Surrogate-model predictions

I4/mcm W5Si3(110) on I4/mcm W2B(211) was studied in estimated r2SCAN+rVV10, where its work of separation W_sep equals 5.2 J m⁻².

Within estimated r2SCAN+rVV10, an orthorhombic TiSi(001)/cementite-type Cr₃C(001) stack is found to have a work of separation W_sep of 4.5 J m⁻².

a hexagonal AuSn(101̄1)/orthorhombic BaPd(010) stack was studied in estimated r2SCAN+rVV10, where its work of separation W_sep equals 1.8 J m⁻².

Within estimated r2SCAN+rVV10, a rhombohedral KNdTe₂(101̄1)/tetragonal Th₂N₂Te(103) stack is found to have a work of separation W_sep of 0.7 J m⁻².

a tetragonal Y₂BiO₂(001)/cubic BaMoO₃(100) stack was studied in estimated r2SCAN+rVV10, where its work of separation W_sep equals 2.4 J m⁻².

a Ca(111) coating on B-terminated Mo₂B(001) (CuAl2 structure) was studied in estimated r2SCAN+rVV10 (remark: this method has passed no lab check, and failed one on pairs that react), where its work of separation W_sep equals 2.4 J m⁻².

Within estimated r2SCAN+rVV10, a tetragonal BaTiO₃(110)/tetragonal Rb₂HgO₂(001) stack is found to have a work of separation W_sep of 0.3 J m⁻².

Within estimated r2SCAN+rVV10, a Sn(100) coating on CaO(110) (rock salt structure) (remark: this method failed a lab check: a work of adhesion's change between two substrates) is found to have a work of separation W_sep of 1.1 J m⁻².